{"compound": "Y2AlGa6", "space_group": "#164", "method": "ML-r²SCAN", "sunlight absorbed by an opaque piece [%]": 33.2}